Task: estimate the ML model of a learned potential result for glassy SiTaOxNy (Si:Ta = 65:35, O:N = 80:20).
Answer: density 4.22 g/cm³

Task: estimate the ML-r2SCAN+rVV10 result for glassy Ta0.51Zr0.26Hf0.23O2.255 (remark: a learned potential made the glass).
Answer: density 7.60 g/cm³

Task: estimate the ML-DFT-r2SCAN result for tetragonal LaSrGa3 [#107].
Answer: intraband plasma frequency 2.82 eV

Q: What does ML-r2SCAN+rVV10 give for amorphous Co50La28Ti22 oxide (remark: a learned potential made the glass)?
A: The density is 5.54 g/cm³.

Q: What does ML-r2SCAN+rVV10 with HSE06 band edges give for hexagonal AuSn(10-10)/rhombohedral Ba3P2O8(0001) (remark: this method failed a lab check)?
A: The electron barrier height is 4.62 eV.

Task: estimate the ML-DFT-r2SCAN result for crystalline Co3TaC4 on amorphous Al2O3 (remark: a learned potential made the glass).
Answer: unrelaxed interfacial separation energy per unit area 1.17 J/m^2

Task: estimate the ML-DFT-r2SCAN result for the (13-3) surface plane of monoclinic Li2HfO3 [#15].
Answer: valence band maximum below the vacuum level 5.81 eV

Task: estimate the ML-r2SCAN+rVV10 result for rhombohedral RbDyO2(10-14) with a tetragonal Sn(110) overlayer (remark: this method failed a lab check).
Answer: work of separation W_sep 0.64 J/m^2

Task: estimate the ML-DFT-r2SCAN result for hexagonal Mg2Pt3O8 [#186].
Answer: effective mass of holes 4.4 mₑ

Task: estimate the ML-DFT-r2SCAN result for triclinic BiSr2TlO6 [#1].
Answer: estimated bandgap 1.03 eV

Task: estimate the ML-r2SCAN+rVV10 result for amorphous In54Cr20Y17Si9 oxide (remark: a learned potential made the glass).
Answer: Young modulus 96 GPa

Task: estimate the ML-r2SCAN with HSE06 band edges result for the Cl_S defect in hexagonal Sc2O2S [#194] (in the growth that favours it most) (remark: further charges may be stable).
Answer: defect formation enthalpy with the Fermi energy at midgap -0.51 eV

Q: What does ML-RPBE give for the (131) surface plane of orthorhombic Zr3P2Te2 [#65]?
A: The N adsorption energy (RPBE) is 0.08 eV.

Q: What does ML-r2SCAN+U and HSE06 give for tetragonal FeW(PO4)2 [#124]?
A: The ion-clamped dielectric constant is 3.41.

Task: estimate the ML-r2SCAN on a learned potential's paths result for H diffusion via vacancies in orthorhombic LiMnH3 [#59] (path: the easiest).
Answer: activation energy for migration 0.49 eV

Q: What does ML-DFT-r2SCAN give for the GdB2/ZnS(001) metal-semiconductor junction?
A: The areal energy density of the interface is -0.71 J/m^2.

Q: What does ML-DFT-HSE06 give for the Zr_Pt defect in hexagonal Li2PtF6 [#189] (remark: further charges may be stable)?
A: The (0/+1) charge transition level above the VBM is 0.70 eV.

Q: What does ML-DFT-r2SCAN give for monoclinic Mg2V2O7 [#12]?
A: The shear elastic modulus is 45.5 GPa.

Task: estimate the ML-r2SCAN+rVV10 result for triclinic Fr2TiI2Br4 [#2].
Answer: effective mass of holes 1.59 mₑ

Task: estimate the ML-r2SCAN+rVV10 result for Al3Sc(111) on Zr-ended SrZrO3(010) (orthorhombic perovskite structure) (remark: this method failed a lab check).
Answer: work of separation W_sep 1.24 J/m^2

Task: estimate the ML-DFT-r2SCAN result for tetragonal Sr2MgAu2 [#127].
Answer: estimated bandgap 0.00 eV

Task: estimate the ML-r2SCAN+U+rVV10 result for the (10-10) surface plane of hexagonal FeSc2Al2O6N [#186].
Answer: surface formation energy 1.78 J/m^2

Task: estimate the ML-r2SCAN+rVV10 result for cubic ZnS(110) with a SnSe(010) (Cmcm) overlayer, coincidence cell 2 (remark: this method failed a lab check).
Answer: work of separation W_sep 0.34 J/m^2

Q: What does ML-DFT-r2SCAN give for the (001) surface plane of tetragonal Ni9IrGa2 [#123]?
A: The r²SCAN adsorption energy of O is -0.09 eV.